Values estimated by a neural network for known or invented materials (not simulated directly).

[ML-HSE06] amorphous Si46Y37Ta17 oxynitride with 22% N (remark: a learned potential made the glass): estimated E_g including tail states = 4.11 eV
[ML-r²SCAN] a-Al2O3–SiO2 (61.3 mol% Al2O3, 38.7 mol% SiO2) (remark: a learned potential made the glass): estimated E_g including tail states = 4.31 eV
[ML-HSE06] a-Si0.64Mg0.31Ti0.05O1.07N0.42 (remark: a learned potential made the glass): estimated E_g including tail states = 3.62 eV
[ML-HSE06] a-Si0.45Al0.34La0.21O1.53N0.13 (remark: a learned potential made the glass): estimated E_g including tail states = 4.88 eV
[ML-HSE06] a-Ge17Te9S74 (at.%) (remark: a learned potential made the glass): estimated electronic band gap ignoring tail states = 2.65 eV
[ML-r²SCAN+D3] a-Si10As33Te10Se47 (at.%) (remark: a learned potential made the glass): estimated electronic band gap ignoring tail states = 1.67 eV
[ML-HSE06] a-Si0.62Al0.38O1.55N0.17 (remark: a learned potential made the glass): estimated E_g including tail states = 5.01 eV
[ML-HSE06] amorphous As42Cu11Se47 (remark: a learned potential made the glass): estimated electronic band gap ignoring tail states = 1.99 eV
[ML-r²SCAN] amorphous Si57Sr17Ta16Ti10 oxynitride with 23% N (remark: a learned potential made the glass): estimated E_g including tail states = 2.53 eV
[ML-r²SCAN+D3] a-As29Sb10Te41Se9S11 (at.%) (remark: a learned potential made the glass): estimated electronic band gap ignoring tail states = 1.16 eV
[ML-HSE06] amorphous La51Si27Al22 oxide (remark: a learned potential made the glass): estimated E_g including tail states = 5.49 eV
[ML-r²SCAN] amorphous Al64La36 oxide (remark: a learned potential made the glass): estimated E_g including tail states = 4.11 eV
[ML-HSE06] a-Y2O3–SiO2–TiO2 (32.5 mol% Y2O3, 62.3 mol% SiO2, 5.3 mol% TiO2) (remark: a learned potential made the glass): estimated E_g including tail states = 5.08 eV
[ML-r²SCAN] a-Si0.65Y0.23Sc0.12O1.24N0.39 (remark: a learned potential made the glass): estimated E_g including tail states = 3.57 eV
[ML-HSE06] amorphous Sb42Se58 (remark: a learned potential made the glass): estimated electronic band gap ignoring tail states = 1.76 eV
[ML-HSE06] a-Sb23Te12S65 (at.%) (remark: a learned potential made the glass): estimated electronic band gap ignoring tail states = 1.79 eV